compound	space group	method	remark	gap slope with pressure [meV/GPa]
CrLi₂I₄	C2/c, #15	ML-r²SCAN+U	-	-109
Al₂Te₅	I4/m, #87	ML-r²SCAN+rVV10	-	-44
CsPO₃	P2₁2₁2₁, #19	ML-DFT-r2SCAN	-	169
Ba₃Ag₂Se₄	C2/m, #12	ML-r²SCAN+rVV10	-	30
Zn₂AgBO₄	I-42m, #121	ML-DFT-r2SCAN	-	17
In₃BiCa₂O₈	R3m, #160	ML-DFT-r2SCAN	-	26
C₄H₁₀Cu₂Y₂N₂	C2/c, #15	ML-r²SCAN+rVV10	-	-81
AlTbAg₂Te₄	I-4, #82	ML-r²SCAN+rVV10	4f levels left out	-28
In₂BaO₄	C222₁, #20	ML-r²SCAN+U	-	24
Hg₁₂H₁₄CuO₇V₂	C2/c, #15	ML-r²SCAN+rVV10	-	-75
Cs2ZrF6	P-3m1	ML-DFT-r2SCAN	-	-1
SnFe2(P2O7)2	P21/c	ML-r²SCAN+U	-	0
AgInTeS	I212121	ML-r²SCAN+rVV10	-	29
Ca₁₅Ra₅Si₄Ge₆	P-1, #2	ML-DFT-r2SCAN	-	-8
RbOCN	R3m, #160	ML-DFT-r2SCAN	-	146
PtSrBaO₃	C2/m, #12	ML-DFT-r2SCAN	-	3
Sc₂YCaF₁₁	I4₁/a, #88	ML-DFT-r2SCAN	-	44
BaAs2O4	P21/m	ML-r²SCAN+U	-	-43
Ca4Hf3ZrS12	R-3	ML-r²SCAN+rVV10	-	-26
Al₃Mg₆YLa₂O₁₅	P2₁/c, #14	ML-r²SCAN+U	-	16
ZnYNaSbAs	Cmc2₁, #36	ML-r²SCAN+rVV10	-	-26
Nd6IrO12	R-3	ML-DFT-r2SCAN	4f levels left out	-8
MnBaF₄	I4₁/amd, #141	ML-r²SCAN+U	-	6
Na3AlAs2	Ibam	ML-DFT-r2SCAN	-	136
Cs3ZrF7	P4/mbm	ML-DFT-r2SCAN	-	15
Co₃O₅In	Pbam, #55	ML-r²SCAN+U	-	3
Zn₅As₄P₄	C2/m, #12	ML-DFT-r2SCAN	-	0
Li2SnI6	P-31m	ML-r²SCAN+rVV10	-	-96
SnBi₆Te₁₀	R-3m, #166	ML-r²SCAN+rVV10	-	-129
Ga₂NiGeO₆	R3, #146	ML-r²SCAN+U	-	34
Nb₃LuO₉	P2₁/m, #11	ML-DFT-r2SCAN	-	19